A fitted model's guesses for possibly hypothetical materials.

ML-r2SCAN+rVV10 run on bilayer of GaSeS (remark: this method failed a lab check) finished: work of adhesion (W_ad) = 0.273 J/m2
ML-hybrid DFT (HSE06) run on C16H16FSb3O4 in P-1, #2 finished: predicted band gap = 3.85 eV